Surrogate-model predictions

| Crystal | Symmetry | Case | Method | Migration barrier [eV] |
|---|---|---|---|---|
| corundum Al₂O₃ | R3̄c | Ni interstitial migration, singly positive | estimated DFT-r2SCAN | 2.08 |